Formula, Space group, Case, Theory, Remark, (0/+) level relative to the valence band maximum [eV]
Ba2B4Se13, "P2_1/c, No. 14", F_Se center, ML-HSE06, further charges may be stable, 0.7